Surrogate-model predictions

wurtzite GaN, Mn_i interstitial beside carbon in place of one gallium atom
functional: ML-HSE06
binding energy of the complex formed via C_Ga(+1) + Mn_i(+3) → C_Ga–Mn_i(+4): 0.5 eV

θ-Al2O3, La on Al's site next to Li on Al's site
functional: ML-HSE06
binding energy (positive if they attract) (La_Al(+1) + Li_Al(0) → La_Al–Li_Al(+1)): 1.53 eV